Estimated by a model fitted to DFT

Within surrogate r²SCAN+rVV10, Sr(10-11) deposited on ScGe(111) is found to have a work of separation of 1.25 J/m².
Within surrogate r²SCAN+rVV10, Y2BiO2(001) deposited on MgAu(111) is found to have a work of separation of 2.24 J/m².
KMgF3(110) deposited on ZnAl2O4(110) was studied in surrogate r²SCAN+rVV10, where its work of separation equals 2.1 J/m².
Ra(110) deposited on c-BN(110) was studied in surrogate r²SCAN+rVV10 (remark: this method failed a lab check: work of separation), where its work of separation equals 1.2 J/m².
YCo5(10-10) deposited on Pd3Sn(111) was studied in surrogate r²SCAN+rVV10, where its work of separation equals 3.04 J/m².
Pm-3m LaMg(110) on Fm-3m Al(111) was studied in surrogate r²SCAN+rVV10, where its work of separation equals 2.06 J/m².
Pm-3n V3Sn(100) on P4/mbm RbAlF4(001) was studied in surrogate r²SCAN+rVV10 (remark: this method failed a lab check: work of separation), where its work of separation equals 0.18 J/m².
Ti2AlN(0001) deposited on NbAs2(001) was studied in surrogate r²SCAN+rVV10, where its work of separation equals 4.25 J/m².
RuSe2(100) deposited on Zn2SnO4(001) [spinel (100)] was studied in surrogate r²SCAN+rVV10, where its work of separation equals 0.88 J/m².
Within surrogate r²SCAN+rVV10, I-4 Ni3P(110) on I4/mmm BaO2(110) (remark: this method failed a lab check: work of separation) is found to have a work of separation of 0.87 J/m².
Within surrogate r²SCAN+rVV10, NbIr3(100) deposited on Hf(0001) is found to have a work of separation of 6.58 J/m².
Pm-3m LaCd(100) on Pnma ZrPtGe(101) was studied in surrogate r²SCAN+rVV10, where its work of separation equals 2.79 J/m².
Within surrogate r²SCAN+rVV10, Mg(0001) deposited on Li2CN2(101) (remark: this method failed a lab check: work of separation) is found to have a work of separation of 0.25 J/m².
Within surrogate r²SCAN+rVV10, NiGe(101) deposited on Tb(10-10) is found to have a work of separation of 3.39 J/m².
Within surrogate r²SCAN+rVV10, hexagonal Co(0001) deposited on Cu3Au(110) is found to have a work of separation of 2.99 J/m².
Within surrogate r²SCAN+rVV10, I4/mmm ZrAl3(001) on Ibam SiS2(110) (remark: this method failed a lab check: work of separation) is found to have a work of separation of 0.6 J/m².
YRh2(111) deposited on CoGa3(111) was studied in surrogate r²SCAN+rVV10, where its work of separation equals 3.56 J/m².
Within surrogate r²SCAN+rVV10, P63/mmc Hf(10-10) on Fd-3m YRh2(110) is found to have a work of separation of 4.53 J/m².
Within surrogate r²SCAN+rVV10, P4/mmm MnPd(001) on Fm-3m Pt(111) is found to have a work of separation of 4.76 J/m².
P63/mmc Hf(0001) on Pm-3m TiIr3(111) was studied in surrogate r²SCAN+rVV10, where its work of separation equals 5.64 J/m².
Re(0001) on LaOBr(001) (matlockite structure) was studied in surrogate r²SCAN+rVV10 (remark: this method failed a lab check: a work of adhesion's change between two substrates), where its work of separation equals 0.52 J/m².
W2C(101) deposited on ZrH2(101) was studied in surrogate r²SCAN+rVV10, where its work of separation equals 3.19 J/m².
Within surrogate r²SCAN+rVV10, ZrCoBi(110) deposited on YF3(010) is found to have a work of separation of 0.76 J/m².
P63/mmc Ti2GaN(0001) on Pm-3m HoTl(100) was studied in surrogate r²SCAN+rVV10, where its work of separation equals 3.36 J/m².